Estimates for ideal, clean interfaces

| Crystal | Method | Remark | Ideal work of separation [J m⁻²] |
|---|---|---|---|
| P63/mmc AlTi4N3(0001) deposited on Pnma Co2Si(100) | surrogate r²SCAN+rVV10 | - | 5.16 |
| Fm-3m HfC(100) deposited on F-43m LiAlGe(110) | surrogate r²SCAN+rVV10 | this method failed a lab check: work of separation | 1.4 |